Surrogate-model predictions

Formula & Space group & System & Method & Remark & Result \\
\hline
wurtzite GaN & - & extra, interstitial chlorine atom next to an extra, interstitial fluorine atom & ML-predicted HSE06 & - & binding energy (positive if they attract) (between neutral defects) 3.02 eV \\
GaP & F-43m & Sn_int^+2, zinc-blende & surrogate HSE06 & - & migration barrier 1.39 eV \\
wurtzite AlN & P63mc & nearest-neighbour configuration of Mg on the Al sublattice and substitutional As on the N site & ML-estimated HSE06 & - & neutral-state association energy 1.48 eV \\
rutile TiO2 & - & N at an interstitial site adjacent to F on the O sublattice & ML-predicted HSE06 & shallow levels aren't counted & transition level for 0/-1 relative to the VBM 3.04 eV \\
Hf0.5Zr0.5O2 in hafnia's polar orthorhombic form, with Hf and Zr in alternate (001) planes & - & Cu on the Zr sublattice and one Ba atom in place of a host Zr atom side by side & estimated HSE06 & shallow levels aren't counted & -3/-4 charge-state transition energy above the VBM 2.5 eV \\
4H-SiC & - & P atom occupying a C site next to interstitial Li & surrogate HSE06 & - & E_B (neutral) 0.97 eV \\
A-type La2O3 & - & complex of Zn substituting for La and a single Al atom replacing La at nearest-neighbour separation & surrogate HSE06 & - & binding energy with the Fermi level at the conduction band's bottom -0.09 eV \\
beta-Ga2O3 & C2/m & one Al atom in place of a host Ga atom paired with La on the Ga sublattice at nearest-neighbour distance & ML-estimated HSE06 & shallow levels aren't counted & E_C − ε(+1/0) 3.58 eV \\
Cu2O & Pn-3m & interstitial C atoms in charge state -2, cuprite & ML-r2SCAN & - & migration barrier 1.14 eV \\
HfO2 & Pca21 & Be_Hf-Sr_Hf complex & estimated HSE06 & shallow levels aren't counted & (-2/-4) level measured from the valence band maximum 2.23 eV \\
rhombohedral LaAlO3 & - & complex of substitutional lithium on the lanthanum sublattice and tungsten replacing an aluminum atom & estimated HSE06 & shallow levels aren't counted & ε(-2/-3) − E_V 5.28 eV \\
diamond & - & S-on-C substitution with the Mn_i defect as its nearest neighbour & estimated HSE06 & - & association energy for S_C(0) + Mn_i(0) → S_C–Mn_i(0) 3.07 eV \\
α-Al2O3 & - & F at a site normally held by O adjacent to a single Nb atom replacing Al & ML-HSE06 & - & binding energy (Fermi level at the valence band's top) -0.95 eV \\
zinc-blende ZnTe & - & Nb_Zn–V_Zn pair with charge +1 & surrogate r2SCAN & - & hopping barrier for long-range diffusion 1.61 eV \\
alpha-quartz SiO2 & P3221 & 1NN complex of Sc on the Si sublattice with interstitial H & ML-estimated HSE06 & - & association energy for Sc_Si(-1) + H_i(+1) → Sc_Si–H_i(0) 1.9 eV \\
zinc-blende InP & F-43m & gallium at a phosphorus site beside carbon at a phosphorus site & ML-predicted HSE06 & - & defect-pair binding energy for C_P(-1) + Ga_P(+4) → C_P–Ga_P(+3) 1.45 eV \\
wurtzite BeO & - & F_O-Y_Be pair & ML-predicted HSE06 & - & pair binding energy at total charge -4 3.02 eV \\
HfSiO4 & I41/amd & nearest-neighbour pair of one O atom in an interstitial position and substitutional Be on the Hf site & ML-predicted HSE06 & shallow levels aren't counted & thermodynamic -2/-4 level above the valence band 4.16 eV \\
quartz-type GeO2 & - & complex of an extra, interstitial Co atom and an extra, interstitial H atom & ML-estimated HSE06 & shallow levels aren't counted & location of ε(+2/0) above the valence band edge 3.64 eV \\
bulk 2H-MoS2 & - & one P atom in place of a host Mo atom and a single N atom replacing S on neighbouring sites & surrogate HSE06 & shallow levels aren't counted & ε(-1/-2) above the valence band maximum 0.83 eV \\
m-ZrO2 & - & Cl on O's site next to Se on O's site & estimated HSE06 & shallow levels aren't counted & ε(+1/0) − E_V 4.8 eV \\
WS2 & - & Mo atom at an interstitial site with charge +1, bulk 2H & ML-estimated r2SCAN & - & hopping barrier for long-range diffusion 1.12 eV \\
CdTe & - & interstitial Au with charge -1, zinc-blende & surrogate r2SCAN & - & rate-limiting migration barrier 0.69 eV \\
rock-salt MgO & - & Y_Mg substitutional defect and a vacancy left by a missing O atom on neighbouring sites & ML-estimated HSE06 & - & binding energy of the pair in charge state -1 0.95 eV \\
Si2N2O & Cmc21 & interstitial Cu [+2], orthorhombic & estimated r2SCAN & - & migration energy 0.43 eV \\
bixbyite In2O3 & - & Se_O-Zr_In complex & surrogate HSE06 & shallow levels aren't counted & transition level above valence band (+3/+1) 1.01 eV \\
cubic BN & - & Be on B's site next to F on N's site & ML-predicted HSE06 & shallow levels aren't counted & +1/0 thermodynamic level (from VBM) 4.29 eV \\
zinc-blende ZnS & - & one O atom in place of a host S atom immediately neighbouring an empty Zn lattice site & estimated HSE06 & - & binding energy (positive if they attract) (O_S(+1) + v_Zn(+1) → O_S–v_Zn(+2)) 0.92 eV \\
2H-WSe$_{2}$ & - & pair made of vanadium in an interstitial position and a rhenium-for-tungsten substitution & ML-HSE06 & - & association energy for neutral pair from neutral constituents (positive means attraction) 0.84 eV \\
zinc-blende SiGe & - & complex of gallium replacing a silicon atom and tungsten at a silicon site, an ordered alloy & ML-predicted HSE06 & - & binding energy (positive if they attract) (Ga_Si(-1) + W_Si(+2) → Ga_Si–W_Si(+1)) 0.58 eV \\
garnet Y3Al5O12 & - & As(i)^+1 & ML-predicted HSE06 & - & migration energy 0.81 eV \\
rutile SnO2 & - & O vacancy next to a Ni_i interstitial & estimated HSE06 & - & energy lowering upon pairing, v_O(+2) + Ni_i(+1) → v_O–Ni_i(+3) -0.52 eV \\